{"compound": "amorphous Lu0.9Zr0.1O1.33N0.15 on Ge7Sn", "method": "ML-r2SCAN with hybrid band edges", "remark": "a learned potential made the glass; this method failed a lab check", "electron injection barrier [eV]": 2.87}
{"compound": "radium strontium titanium oxide Ra2SrTi3O9", "space_group": "P1", "system": "niobium substitutional on titanium (Nb_Ti)", "method": "ML-r2SCAN with HSE06 band edges", "remark": "further charges may be stable", "ε(+/0) − Ev [eV]": 3.37}
{"compound": "2L-SiP2S6", "method": "ML-r2SCAN+rVV10", "remark": "this method failed a lab check", "energy per unit area required to separate the layers [J/m²]": 0.259}
{"compound": "zirconium vanadium germanide ZrVGe2", "space_group": "P4/nmm", "system": "(001) surface plane", "method": "ML-r²SCAN", "E_surf [J/m²]": 1.45}
{"compound": "Pb3W/a-HfSiO4 stack", "method": "ML-r²SCAN", "remark": "a learned potential made the glass", "unrelaxed Wad [J/m²]": 0.19}
{"compound": "magnesium cadmium oxide Mg5CdO6", "space_group": "C2/m", "system": "(111) surface plane, from the bulk band edges", "method": "ML-HSE", "ionization potential (IP) [eV]": 5.58}
{"compound": "yttrium zinc selenide Y2ZnSe4", "space_group": "R-3m", "system": "at 300 K", "method": "ML-r2SCAN+rVV10", "isotopically pure κph [W m⁻¹ K⁻¹]": 4.1}
{"compound": "NaTiOF3", "space_group": "Cmc21", "method": "ML-r²SCAN", "mh [m0]": 4.9}
{"compound": "GaPO4·H2O", "space_group": "C2/c", "method": "ML-r²SCAN", "average electron effective mass [m0]": 0.47}
{"compound": "intermetallic Cs3Ag", "space_group": "P21/m", "method": "ML-r²SCAN", "estimated energy band gap [eV]": 0.00}
{"compound": "intermetallic W5Al3", "space_group": "P-4m2", "system": "Al–W antisite pair, charge: 0", "method": "ML-r²SCAN", "defect formation energy E_form of a closely spaced antisite pair [eV]": 0.68}
{"compound": "B11H34C12N5", "space_group": "F-43m", "method": "ML-HSE", "estimated energy band gap [eV]": 5.70}